Surrogate-model predictions for known or invented materials (not calculations).

ML-r²SCAN+rVV10 gives Ba₃Au₄Bi₂ [C2/m] a free-carrier plasma energy without interband screening of 2.97 eV.

ML-r2SCAN gives TePt₅Sn₂ [Immm] an ε1 at 633 nm of -3.3.

ML-r²SCAN shifted to the HSE06 gap gives Cs₂Ca(SO₃)₂ [R3̄m] a refractive index n in the crystallographic c direction at λ = 589 nm of 1.66.

ML-r2SCAN gives Ti₅NbSi₄ [P4/m] a volume-specific absorption cross-section σ_abs/V of a small sphere in H₂O (700–1350 nm) of 5.40 μm²/μm³.